ML-HSE06+D3 gives IrRe7Te8Se8Cl32 (P1) a total magnetic moment per atom of 0.00 μB per atom.